Machine-learned estimates follow: all values approximate what the named method would give, and none is a calculation or measurement. Some random noise has been added.

The predicted relaxed work of separation (cost per unit area of detaching the film, with the impurity on the more favourable face) for Mo(110) on NaCl(110) (rock salt structure) with 0.42 ML of F trapped beneath the film (remark: not checked against measurements), using ML-predicted r2SCAN, is 0.63 J/m2.
ML-predicted r2SCAN | As at a site normally held by Si at the buried interface of Sc-covered SiGe(110) (remark: an idealized interface) | segregation energy | -1.65 eV
The ML-predicted HSE06 data give the binding energy (energy released when two neutral defects form a neutral pair) for an interstitial Mn atom and Fe occupying one Ge site side by side in germanium as 2.38 eV.
The entry for zinc-blende ZnTe containing S substituting for Te and Zn at an interstitial site as nearest neighbours (remark: all defects neutral) records the ML-predicted HSE06 binding energy as 0.5 eV.
The value we adopt for the ML-predicted HSE06 pair binding energy (neutral charge states, negative if unbound) of the 1NN complex of Mo occupying one Ge site with substitutional Al in germanium is about -0.3 eV.
With ML-predicted r2SCAN, the minimum segregation energy (interface minus semiconductor interior, at the most favourable site) for the NbGe2/Si(001) heterointerface hosting a single C atom replacing Si (remark: an idealized interface) is about -0.47 eV.
The complex binding energy (sum of the two neutral formation energies minus that of the neutral pair) obtained with ML-predicted HSE06 for a single O vacancy next to one vanadium atom in an interstitial position in CeO2 is 1.7 eV.
ML-predicted r2SCAN | the Al(001)/β-gallia-type Ga2O3(010) interface with Mg impurities at 8.0e14 cm⁻² (remark: not checked against measurements) | work of adhesion (energy per area to part the interface into relaxed surfaces, leaving the impurity where the energy is lower) | about 1.5 J/m²
For the relaxed adhesion energy (work per area to split the interface, minimized over which surface keeps the impurity) of Au(111) on rock salt-type TiN(110) with 2.0 atoms/nm² of S where the two meet (remark: not checked against measurements), ML-predicted r2SCAN yields 1.05 J/m².
The relaxed work of adhesion that ML-predicted r2SCAN assigns to Pd(111)/rock salt-type TiN(110) with B impurities at 1.2e15 cm⁻² between film and substrate (remark: not checked against measurements) is about 3.6 J/m².
For the vacancy-centred P3V cluster in germanium with an interstitial Mo atom attached, the interstitial trapping energy (energy before capture minus energy after, neutral charge states throughout) expected from ML-predicted HSE06 is 3.7 eV.
Going by ML-predicted HSE06, the complex binding energy (sum of the two neutral formation energies minus that of the neutral pair) for interstitial Ag directly beside the Ta_Ge substitutional defect in SiGe, ordered as zinc blende (the real alloy is random) should be about 0.95 eV.
For reference, the ML-predicted r2SCAN segregation energy (energy change on moving the dopant from inside the semiconductor to its most stable interface site) for P at a site normally held by Ge at the Al/Ge(001) interface (remark: an idealized interface) is -1.50 eV.
